Estimates for ideal, clean interfaces

estimated r2SCAN+rVV10 predicts that a Pm-3m CoAl(110)/P4132 Nb3Al2C(110) junction has a work per unit area to separate the interface into two free surfaces of 3.5 J m⁻².
estimated r2SCAN+rVV10 gives P4/nmm AgLaOS(102) on Pm-3m KMgF3(100) a work per unit area to separate the interface into two free surfaces of 1 J m⁻².